Machine-learning estimates, not calculations

{"formula": "cubic NaI (100) deposited on orthorhombic PtO2 (010)", "xc": "estimated r2SCAN+rVV10", "work of separation W_sep [J/m2]": 0.7}
{"formula": "orthorhombic Cu2HgSiSe4 (110) deposited on rhombohedral CrBr3 (0001)", "xc": "estimated r2SCAN+rVV10", "work of separation W_sep [J/m2]": 0.2}
{"formula": "R-3m KErS2(0001) on P-3m1 CaI2(0001)", "xc": "estimated r2SCAN+rVV10", "work of separation W_sep [J/m2]": 0.2}
{"formula": "Tl (0001) on a RuO2 (110) substrate", "xc": "estimated r2SCAN+rVV10", "remark": "this method has passed no lab check, and failed one on pairs that react", "work of separation W_sep [J/m2]": 1.4}
{"formula": "cubic Pb (111) deposited on orthorhombic IrGe (011)", "xc": "estimated r2SCAN+rVV10", "work of separation W_sep [J/m2]": 1.6}
{"formula": "trigonal Ni2In3 (0001) deposited on cubic CeO2 (111)", "xc": "estimated r2SCAN+rVV10", "remark": "this method failed a lab check: work of separation", "work of separation W_sep [J/m2]": 0.9}
{"formula": "cubic LaH2 (111) deposited on hexagonal Zr5Al3C (0001)", "xc": "estimated r2SCAN+rVV10", "work of separation W_sep [J/m2]": 1.9}
{"formula": "orthorhombic ZrSi2 (010) deposited on hexagonal Ru (10-11)", "xc": "estimated r2SCAN+rVV10", "work of separation W_sep [J/m2]": 5.7}